Values estimated by a neural network:

amorphous Al2O3–SiO2–Y2O3 (37.4 mol% Al2O3, 56.1 mol% SiO2, 6.5 mol% Y2O3) | ML-HSE06 (remark: a learned potential made the glass) | estimated band gap including tail states: 5.62 eV
amorphous Si38As8Se54 (at.%) | ML-r2SCAN+D3 (remark: a learned potential made the glass) | estimated band gap Eg excluding band-tail states: 2.13 eV
amorphous Si18As16Se66 (at.%) | ML-HSE06 (remark: a learned potential made the glass) | estimated band gap Eg excluding band-tail states: 2.62 eV
amorphous Nb2O5–Al2O3–Y2O3–Ta2O5 (43 mol% Nb2O5, 21 mol% Al2O3, 19 mol% Y2O3, 17 mol% Ta2O5) | ML-r²SCAN (remark: a learned potential made the glass) | estimated band gap including tail states: 3.39 eV
amorphous As30Te70 | ML-HSE06 (remark: a learned potential made the glass) | estimated band gap Eg excluding band-tail states: 1.25 eV
amorphous Ni16Si9Te33Se42 (at.%) | ML-HSE06 (remark: a learned potential made the glass) | estimated band gap Eg excluding band-tail states: 1.80 eV
amorphous As oxynitride with 36% N | ML-HSE06 (remark: a learned potential made the glass) | estimated band gap including tail states: 3.15 eV
amorphous SiO2–SrO–Y2O3–Al2O3 (77.1 mol% SiO2, 18.8 mol% SrO, 2.6 mol% Y2O3, 1.6 mol% Al2O3) | ML-r²SCAN (remark: a learned potential made the glass) | estimated band gap including tail states: 4.48 eV
amorphous Mg0.35Si0.29Y0.2Ti0.16O0.93N0.42 | ML-HSE06 (remark: a learned potential made the glass) | estimated band gap including tail states: 3.56 eV
amorphous Si62S31Ta7 oxide | ML-HSE06 (remark: a learned potential made the glass) | estimated band gap including tail states: 5.46 eV
amorphous Si22Se78 (at.%) | ML-r2SCAN+D3 (remark: a learned potential made the glass) | estimated band gap Eg excluding band-tail states: 2.00 eV
amorphous Ge93Al7 oxide | ML-HSE06 (remark: a learned potential made the glass) | estimated band gap including tail states: 4.82 eV
amorphous Ga19Ge7Si27Te11Se36 (at.%) | ML-HSE06 (remark: a learned potential made the glass) | estimated band gap Eg excluding band-tail states: 2.05 eV
amorphous Al2O3–Y2O3–SiO2 (82.5 mol% Al2O3, 11.7 mol% Y2O3, 5.8 mol% SiO2) | ML-r²SCAN (remark: a learned potential made the glass) | estimated band gap including tail states: 4.21 eV
amorphous Ge8Sb9Te69Se14 (at.%) | ML-HSE06 (remark: a learned potential made the glass) | estimated band gap Eg excluding band-tail states: 1.26 eV
amorphous TiO2–MgO–SiO2 (48 mol% TiO2, 43 mol% MgO, 9 mol% SiO2) | ML-r²SCAN (remark: a learned potential made the glass) | estimated band gap including tail states: 3.10 eV
amorphous Sb83La17 oxide | ML-HSE06 (remark: a learned potential made the glass) | estimated band gap including tail states: 3.69 eV
amorphous Ge6Si15Te71S8 (at.%) | ML-HSE06 (remark: a learned potential made the glass) | estimated band gap Eg excluding band-tail states: 1.48 eV
amorphous Ge13Si5Te30Se52 (at.%) | ML-r2SCAN+D3 (remark: a learned potential made the glass) | estimated band gap Eg excluding band-tail states: 1.37 eV
amorphous Si0.52Ta0.48O1.12N0.75 | ML-HSE06 (remark: a learned potential made the glass) | estimated band gap including tail states: 3.20 eV
amorphous Sb64Mg36 oxynitride with 18% N | ML-r²SCAN (remark: a learned potential made the glass) | estimated band gap including tail states: 2.31 eV
amorphous Ge5Sb6Se78S11 (at.%) | ML-HSE06 (remark: a learned potential made the glass) | estimated band gap Eg excluding band-tail states: 2.09 eV
amorphous Mn53Si47 oxynitride with 21% N | ML-r²SCAN (remark: a learned potential made the glass) | estimated band gap including tail states: 2.29 eV
amorphous Sb54Ta28La18 oxide | ML-HSE06 (remark: a learned potential made the glass) | estimated band gap including tail states: 4.13 eV
amorphous As20Ge25Ga17Te25Se13 | ML-HSE06 (remark: a learned potential made the glass) | estimated band gap Eg excluding band-tail states: 1.60 eV
amorphous Al2O3–La2O3–MgO–SiO2 (60 mol% Al2O3, 13.9 mol% La2O3, 13.9 mol% MgO, 12.2 mol% SiO2) | ML-HSE06 (remark: a learned potential made the glass) | estimated band gap including tail states: 5.30 eV
amorphous Ge27Si9Se64 (at.%) | ML-r2SCAN+D3 (remark: a learned potential made the glass) | estimated band gap Eg excluding band-tail states: 1.72 eV
amorphous Ti37As15Se48 | ML-r2SCAN+D3 (remark: a learned potential made the glass) | estimated band gap Eg excluding band-tail states: 1.74 eV
amorphous Ge36Se56S8 (at.%) | ML-r2SCAN+D3 (remark: a learned potential made the glass) | estimated band gap Eg excluding band-tail states: 1.64 eV
amorphous Si0.51Y0.39Al0.1O1.32N0.29 | ML-HSE06 (remark: a learned potential made the glass) | estimated band gap including tail states: 4.72 eV
amorphous SiO2–MgO–Sc2O3 (75.8 mol% SiO2, 18.9 mol% MgO, 5.3 mol% Sc2O3) | ML-r²SCAN (remark: a learned potential made the glass) | estimated band gap including tail states: 4.38 eV
amorphous Ge21Si23Se56 | ML-HSE06 (remark: a learned potential made the glass) | estimated band gap Eg excluding band-tail states: 2.31 eV